Fm-3m Pb(100) on P63/mmc PtSb(10-10) by ML-r2SCAN+rVV10 -> contact potential -0.9 eV
Bi₂In₃Ca in No. 141 by ML-r2SCAN+rVV10 -> daylight through a 10 nm film 16 %